A fitted model's guesses for real and hypothetical materials (not first-principles results).

Crystal; Space group; Theory; Energy separation between the two highest valence bands [eV]
Ca1 S4 Sn3; Cmmm; ML-r²SCAN+rVV10; 1.31
La1 Na2 O4 Y1; P2/m; ML-DFT (r2SCAN); 0.01
Er1 Na5 O16 Te4; I4₁/a; ML-DFT (r2SCAN); 0.00
ordered Cs₀.₅Na₀.₅Br; R-3m; ML-r²SCAN+rVV10; 0.00
H10 O8 S1; P-42₁c; ML-r²SCAN+rVV10; 0.00
Ba4(BO3)2(O2); P-1; ML-DFT (r2SCAN); 0.05
Cs1 F6 Na2 Tl1; R3; ML-DFT (r2SCAN); 0.00
C4H5ClN2O4; P21/c; ML-r²SCAN+rVV10; 0.00
Ag1 Ca1 Cd1 O3; P-1; ML-DFT (r2SCAN); 0.34
ordered LuOI₀.₂₅Cl₀.₇₅; P4mm; ML-r²SCAN+rVV10; 0.09
Ag3 Ta1 Te4; P-43m; ML-r²SCAN+rVV10; 0.00
BiNb3(PO4)6; R3; ML-DFT (r2SCAN); 0.06
AlGeSiTe; P-3m1; ML-r²SCAN+rVV10; 0.17
F3 H1 Na2 O5 S1 Se1; P2₁/c; ML-DFT (r2SCAN); 0.00
Ce1 F8 Ra1 Rb2; I-4m2; ML-DFT (r2SCAN); 0.00
Cd1 Cs1 Rb1 Te2; I-4m2; ML-r²SCAN+rVV10; 0.00